Machine-learning estimates, not calculations

With estimated r²SCAN+rVV10, we obtain for R-3m MoB2(10-11) on F-43m CdS(110) (remark: this method failed a lab check: work of separation) a work of separation of 2 J/m².
Calculations on a Sr3Sn2O7(100)/PrSF(001) junction with estimated r²SCAN+rVV10 yield a work of separation of 0.94 J/m².
Calculations on a nickel carbide (01-12)/cubic carbon(111) junction with estimated r²SCAN+rVV10 (remark: this method failed a lab check: work of separation) yield a work of separation of 4.98 J/m².
Calculations on a dititanium nitride (111)/thulium(0001) junction with estimated r²SCAN+rVV10 yield a work of separation of 3.24 J/m².
With estimated r²SCAN+rVV10, we obtain for a niobium ditelluride (10-1)/fcc cobalt(111) junction a work of separation of 1.48 J/m².
With estimated r²SCAN+rVV10, we obtain for a Pd3Sn(100)/Cu2HgSiTe4(001) junction (remark: this method failed a lab check: work of separation) a work of separation of 1.76 J/m².
With estimated r²SCAN+rVV10, we obtain for a cadmium chloride (0001)/lutetium pyrosilicate (110) junction a work of separation of 0.35 J/m².
With estimated r²SCAN+rVV10, we obtain for a nickel oxide (100)/lanthanum fluorosulfide (001) junction a work of separation of 0.7 J/m².